Estimates from a network trained on simulations for known or invented materials (not first-principles results).

Within ML-r2SCAN, tetragonal WCoIn5 [P4/mmm, tetragonal] is found to have a predicted band gap E_g of 0.00 eV.
Within ML-r2SCAN, a trigonal Sc3Sb2S(10-12) slab [P-3m1, trigonal] is found to have an electron work function of 3.68 eV.
rhombohedral InNb2Ir4Sn [R-3m, rhombohedral] was studied in ML-r2SCAN, where its heat of formation equals -0.32 eV/atom.
amorphous Al57Zr26Si17 oxide was studied in ML-r2SCAN (remark: a learned potential made the glass), where its zero-frequency dielectric constant equals 10.8.
Within ML-r²SCAN with HSE06 band edges, the interface between Yb3Ge5 and 6H-SiC(0001) (remark: this method failed a lab check) is found to have an electron barrier height of 0.97 eV.
The P_{S} defect in tetragonal Ba3TiS5 [I4/mcm, tetragonal] was studied in ML-HSE06 (remark: further charges may be stable), where its (+1/0) donor level above the valence band equals 0.57 eV.
tetragonal AlPt3Si [P4/nmm, tetragonal] was studied in ML-r2SCAN, where its bulk modulus K equals 207 GPa.
NbPdTe4 [P21/m] was studied in ML-r2SCAN (remark: without LO-TO splitting), where its top zone-centre optical mode equals 224 cm^-1.
The H_{i} defect in cubic ordered Hg0.75Zn0.25S [P-43m, cubic] was studied in ML-DD-RSH-CAM (remark: further charges may be stable), where its (+1/0) donor level above the valence band equals 1.30 eV.
Within ML-DD-RSH-CAM, the Li_{Sr} defect in monoclinic strontium orthosilicate [P2_1/c, monoclinic] (remark: further charges may be stable) is found to have a (0/−1) acceptor level above the valence band of 2.30 eV.
a film of monoclinic MgGeO3(11-1) on cubic CaSe(100) was studied in ML-r²SCAN+rVV10 (remark: this method failed a lab check), where its work of separation equals 0.77 J m⁻².
Within ML-r²SCAN+U, triclinic Sr2Zr15OsO36 [P-1, triclinic] is found to have a bulk modulus K of 163 GPa.
Within ML-r²SCAN with HSE06's shift, glassy 63.9HfO2-29.3Y2O3-6.8Al2O3 (mol%) (remark: a learned potential made the glass; this method failed a lab check) is found to have a predicted Tauc gap of 5.54 eV.
cubic Ba6ZrTe4Se4 [Fm-3m, cubic] was studied in ML-r2SCAN (remark: without LO-TO splitting), where its top zone-centre optical mode equals 175 cm^-1.
Within ML-r2SCAN, glassy 69.5B2O3-30.5HfO2 (mol%) (remark: a learned potential made the glass) is found to have a zero-frequency dielectric constant of 5.62.
hexagonal BaAuGe [P-6m2, hexagonal] was studied in ML-r2SCAN, where its intraband plasma frequency equals 4.13 eV.